Properties predicted by machine learning for known or invented materials

## Sr3AlAs3 [Cmce], Nd on Al's site
ML-r²SCAN+rVV10 with HSE06 band edges results
remark: further charges may be stable; 4f levels left out
ε(+1/0) − E_v: 0.1 eV